Formula & Space group & Case & Method & Result \\
\hline
Cs2MnI4 & P21/m & - & ML-r²SCAN+U & estimated energy gap 3.8 eV \\
Ga1 Nb3 Si1 & Pmc2$_1$ & - & ML-r²SCAN & formation energy from the elements -0.6 eV per atom \\
LiNbF6 & R-3 & (11-20) surface, from the bulk band edges & ML-r²SCAN & ionization potential 11.0 eV \\
C$_{38}$H$_{32}$As$_2$ & C2 & - & ML-r²SCAN & ε$_s$ 3.7 \\